monoclinic Rh2GeO in P2_1/m, paired Ge-on-O and O-on-Ge antisites, charge: 0 | ML-DFT (r2SCAN) | energy to exchange two nearby atoms 2.89 eV